# Estimates from a network trained on simulations for known or invented materials (not calculations)

Compound	Space group	System	Functional	Remark	Result
Ge4La2Si2TaTi6	Pc	(010) surface	ML-DFT (r2SCAN)	-	WF 3.4 eV
CuGaHgTe3	Cm	-	ML-hybrid DFT (HSE06)	-	predicted band-gap energy 0.6 eV
K2LiCoH6	R-3m	(10-14) surface	ML-r²SCAN+rVV10	-	surface energy γ 0.5 J/m²
Ba3Cu4	R-3m	-	ML-r²SCAN, quasi-harmonic to first order	-	direction-averaged linear expansion coefficient α_L(300 K) computed with the r2SCAN functional 19 ppm/K
Ac5Sn2O12	C2/m	-	ML-DFT (r2SCAN)	-	bulk modulus K 123 GPa
AlKTe2	C2	-	ML-hybrid DFT (HSE06)	-	predicted band-gap energy 2.9 eV
Fm-3m KBr(110) on Fm-3m TaN(100)	-	-	ML-r²SCAN+rVV10	this method failed a lab check	work of separation 0.4 J/m²
C5Mg4Ni2Rh	C2/m	-	ML-DFT (r2SCAN)	-	Drude plasma frequency 2.8 eV
Cu(111) on In2O3(0001) (corundum structure)	-	-	ML-r²SCAN+rVV10 with HSE06 band edges	-	electron barrier height -0.1 eV
Ra14Gd7AmW7O44	P-1	-	ML-DFT (r2SCAN)	-	G 63 GPa
AlHf/amorphous Al2O3 gate stack, with 7 interfacial O atoms per nm²	-	-	ML-DFT (r2SCAN)	a learned potential made the glass; this method failed a lab check	effective work function (EWF) 3.5 eV
a-Se60Si6Te34	-	-	an ML model of a learned potential	-	density 4.6 g/cm^3
Zr3Mg4	Immm	-	ML-DFT (r2SCAN)	-	predicted band-gap energy 0.0 eV
Sr(SCN)2·2H2O	Pnma	-	ML-r²SCAN+rVV10	-	valence-band hole effective mass 3.0 m_e
As3O16SbSc4	P-4m2	(112) surface	ML-DFT (r2SCAN)	-	surface energy γ 0.9 J/m²
Mg2Cu/GaAs(110) Schottky contact	-	-	ML-r²SCAN with HSE06 band edges	this method failed a lab check	electron barrier height 0.6 eV
a-Zn0.5Ge0.22Ga0.17Al0.11O1.36	-	-	ML-r²SCAN+rVV10	a learned potential made the glass	ΔE_form -1.9 eV/atom
IrTe2/c-BN(110) Schottky contact	-	-	ML-DFT (r2SCAN)	-	interface energy per unit area 3.5 J/m²
CuGa4Rh3Sr2	P-4m2	-	ML-DFT (r2SCAN)	-	predicted band-gap energy 0.0 eV
Ba0.5Pb0.5SnO3/Ba0.5Ca0.5SnO3 on BaSn0.5Ge0.5O3(001)	-	-	an ML model of a dielectric-dependent hybrid+SOC	this method failed a lab check	conduction band offset E_c(second layer) − E_c(first layer) 0.3 eV
Pt(001) bonded to TiSi(001) (FeB structure)	-	-	ML-r²SCAN+rVV10	this method failed a lab check	work of separation 4.9 J/m²
In0.25Ga0.75As0.125Sb0.875–In0.1875Al0.8125As0.1875Sb0.8125 heterointerface on a (001) InAs substrate	-	-	ML-HSE06+SOC	this method failed a lab check	valence band offset E_v(first layer) − E_v(second layer) 0.4 eV
LaNa2S4Sb	Ima2	-	ML-r²SCAN+rVV10	-	valence-band hole effective mass 0.5 m_e
BaHo2PdSe5	P4/mbm	-	ML-DFT (r2SCAN)	-	valence-band hole effective mass 0.9 m_e